Output of a DFT surrogate for known or invented materials:

triclinic Sr3Ga4O9 in P-1; ML-HSE06; ΔHf: -2.40 eV per atom
orthorhombic CaCu2HfO4 in Pnnm; ML-r2SCAN; ΔHf: -2.42 eV per atom
monoclinic CaMg5Cl12 in C2/m; ML-r2SCAN+U+rVV10; ΔHf: -2.25 eV per atom
cubic Sc3SbTe3 in Pm-3m; ML-r2SCAN; ΔHf: -1.28 eV per atom
tetragonal MnRuGa in I4mm; ML-r2SCAN; ΔHf: -0.29 eV per atom
ZnNiPt3O8 in R-3m; ML-r2SCAN+U; ΔHf: -0.89 eV per atom
C13H9Cl2N5OV2 in P-1; ML-r2SCAN+rVV10; ΔHf: -0.25 eV per atom
Y10Mg3Pt5Au2 in Pbam; ML-r2SCAN; ΔHf: -0.93 eV per atom
tetragonal Mg2Pd3Sn in P4/mmm; ML-r2SCAN; ΔHf: -0.64 eV per atom
orthorhombic PdCu5Ga2 in Pbam; ML-r2SCAN; ΔHf: -0.18 eV per atom
orthorhombic MgMoBi in Pmc21; ML-r2SCAN; ΔHf: 0.10 eV per atom
rhombohedral Ba14La2Se10S7 in R3m; ML-r2SCAN+rVV10; ΔHf: -2.42 eV per atom
Rb2VSbSe2S3 in Ama2; ML-r2SCAN+rVV10; ΔHf: -1.01 eV per atom
cubic YHf3O3 in I4132; ML-r2SCAN; ΔHf: -2.48 eV per atom
tetragonal Y2TaNbSi2 in P-4m2; ML-r2SCAN; ΔHf: -0.69 eV per atom
trigonal Sc4B in P-3m1; ML-r2SCAN; ΔHf: -0.15 eV per atom